compound	symmetry	method	low-frequency dielectric constant
InZnBaKO4	I-4, #82	ML-r²SCAN	14